Machine-learning estimates for real and hypothetical materials (not simulated directly).

crystal  space group  functional  states at Fermi level [per eV per atom]
Sc5Sn3Se  P63/mcm  ML-r2SCAN  0.55
CaMgZr2Hg6Bi4P12  I4/mmm  ML-r2SCAN+rVV10  0.23
cubic ZrMnIrRh  F-43m, cubic  ML-r2SCAN  0.23
rhombohedral LaY2Zn3Pt2  R-3m, rhombohedral  ML-r2SCAN  0.6